However they are worded, all statements below give machine-learned estimates of the named method's results, not calculations or measurements. Some random noise has been added.

Checked the ML-predicted HSE06 pair binding energy (> 0 is attractive) for neutral defects for the C-H pair (C_i–H_P) in zinc blende GaP and got 3.5 eV.
We consider the Mo–Pt complex (Moᵢ–Ptᵢ) in red copper oxide (Cu₂O) (#224), for which the ML-predicted HSE06 binding energy Eb for neutral defects (positive = bound) is 3.1 eV.
In the case of a F–Pd defect pair (F_i–Pd_i) in h-boron nitride (P63/mmc), the pair binding energy (neutral pair from neutral constituents, > 0 is attractive) from ML-predicted HSE06 is 3.8 eV.
Here the binding energy (neutral pair relative to its separate neutral parts, positive if bound) for a single H atom replacing S directly beside one As atom in place of a host S atom in ML WS₂ is given by ML-predicted HSE06 as 1.10 eV.
This section concerns interstitial Fe next to interstitial Li in alpha-SnO (P4/nmm), whose association energy for neutral pair from neutral constituents (positive if bound) in ML-predicted HSE06 is about 0.5 eV.
Within the ML-predicted HSE06 approximation, the binding energy (positive if they attract) (between neutral defects) for interstitial Co next to interstitial Zr in rhombohedral LaAlO3 (R-3c) takes the value 0.6 eV.
Turning to the first-neighbour pair formed by Zn occupying one Te site and N on the Mo sublattice in ML MoTe₂, the ML-predicted HSE06 pair dissociation energy (energy needed to split the neutral pair into isolated neutral defects) amounts to about 1.7 eV.
We report the ML-predicted HSE06 binding energy (energy released when two neutral defects form a neutral pair) for the nearest-neighbour configuration of H substituting for S and an added Ni atom on top of the layer in ML WS₂ as 1.7 eV.
We consider the Y-Te pair (Y(Sc)–Te(O)) in cubic scandia (Ia-3), for which the ML-predicted HSE06 binding energy E_b for neutral pair from neutral constituents (positive if bound) is 0.49 eV.
Modelling H_{O}–Cu_{i} in beta-Ga2O3 with ML-predicted HSE06, one finds that the Eb for neutral pair from neutral constituents (> 0 is attractive) is 1.8 eV.
If ML-predicted HSE06 is used for interstitial Na next to interstitial Pt in rhombohedral LaAlO3 (R-3c), the resulting binding energy (positive if they attract) (between neutral defects) is 0.9 eV.
We report the ML-predicted HSE06 E_bind for neutral pair from neutral constituents (> 0 is attractive) for Zn_Si-O_i in 4H-SiC as 1.4 eV.
The short answer is that the ML-predicted HSE06 pair binding energy (energy of the isolated neutral defects minus that of the neutral pair) for one Co atom in place of a host W atom and substitutional Br on the S site side by side in ML WS₂ is 2.9 eV.
For a system consisting of F on O's site next to interstitial Au in HfZrO4 (Pc, an ordered alloy), the ML-predicted HSE06 binding energy for neutral pair from neutral constituents (positive if bound) is 2.37 eV.
Within ML-predicted HSE06, the complex binding energy (neutral defects, isolated defects minus complex) for the W-F pair (W_Zn–F_Te) in ZnTe comes to 0.49 eV.
Using ML-predicted HSE06, we find that the complex binding energy for neutral defects (energy released on pairing) for a Ti interstitial adjacent to a Fe interstitial in CuAu-I ordered InGaAs₂ (an ordered alloy) is 2.16 eV.
The ML-predicted HSE06 functional places the binding energy of the complex for neutral pair from neutral constituents (positive means attraction) for the hafnium-sulfur pair (Hf_Ga–S_Sb) in gallium antimonide at 1.03 eV.
For reference, the ML-predicted HSE06 binding energy (positive if they attract) (between neutral defects) for a vacant P site next to an interstitial Li atom (Va_P–Li_i) in GaP is about 1.6 eV.
